Estimates from a network trained on simulations for possibly hypothetical materials.

Formula, Symmetry, Theory, Remark, Result
molybdenum nitride (Mo7N), "C2/m, #12", ML-r2SCAN meta-GGA, -, predicted VBM–CBM gap 0.0 eV
NbPtTe5 bilayer, -, ML-r2SCAN+rVV10, this method failed a lab check, work of adhesion (Wad) 0.35 J/m^2
CoRbC4O4(10-1) slab, "C2/c, #15", ML-r2SCAN meta-GGA, -, γ_surf 0.1 J/m^2
AlLu2RaCs4F15, "P212121, #19", ML-r2SCAN+rVV10, -, G-modulus 17 GPa